{"compound": "orthorhombic Sr2MgAs2", "space_group": "Cmc2_1, #36", "system": "Au_Mg defect, in the growth environment that most promotes this defect", "method": "ML-r2SCAN+rVV10 with HSE06 band edges", "remark": "further charges may be stable", "formation energy for EF in the middle of the band gap [eV]": 0.95}
{"compound": "α-In2Se3 monolayer (octahedral indium down)/Ti2CCl2", "method": "ML-r2SCAN+rVV10", "work per unit area to rigidly separate the interface [J m⁻²]": 0.24}
{"compound": "ScNb3Sn3O12", "space_group": "P2221", "method": "ML-HSE06, on the structure from r2SCAN+U", "electronic part of the relative permittivity (εel)": 5.30}
{"compound": "tungsten disulfide monolayer/indium(001)", "method": "ML-r2SCAN+rVV10", "work per unit area to rigidly separate the interface [J m⁻²]": 0.38}